Machine-learning estimates, not calculations

Calculations on indium on the hafnium site paired with an O_i interstitial in monoclinic HfO2 with ML-HSE06 yield a binding energy of the pair in charge state -3 of -0.25 eV.